Ni₂FeS₃ (Imm2), (Fe_Ni + Ni_Fe) defect complex, charge: 0; ML-r2SCAN; site-exchange energy for two neighboring atoms 0.2 eV
Sc₂Nb₂Si₃ (Cmcm), (Nb_Si + Si_Nb) defect complex, charge: 0; ML-r2SCAN; site-exchange energy for two neighboring atoms 3.4 eV